These calculated values have been blurred a little, so none is exact.

With exchange and correlation described by approximate r2SCAN+rVV10 with HSE06 band edges, the conduction band lineup (SnS2 measured from HfNI) for the SnS2/HfNI vdW heterojunction is about -1.00 eV.
The approximate r2SCAN+rVV10 with HSE06 band edges functional places the conduction band lineup (AlOCl measured from Mo0.25W0.75S2) for AlOCl on Mo0.25W0.75S2 at about 2.2 eV.
Evaluating the conduction band lineup (BiTeCl measured from SnS2) for the BiTeCl/SnS2 vdW heterojunction with approximate r2SCAN+rVV10 with HSE06 band edges gives -1.06 eV.
At the approximate r2SCAN+rVV10 with HSE06 band edges level, the conduction band lineup (ZnPS3 measured from InSe) for the ZnPS3/InSe vdW heterojunction is 0.8 eV.
What does approximate r2SCAN+rVV10 with HSE06 band edges give for the conduction band lineup (LaOCl measured from antimonene) of the LaOCl/antimonene vdW heterojunction? 1.27 eV.
The approximate r2SCAN+rVV10 with HSE06 band edges value of the conduction band lineup (HfSe3 measured from PbI2) for the HfSe3/PbI2 vdW heterojunction is about 0.1 eV.
According to approximate r2SCAN+rVV10 with HSE06 band edges, the conduction band lineup (WSe2 measured from MoSSe) for the WSe2/MoSSe vdW heterojunction equals -0.02 eV.
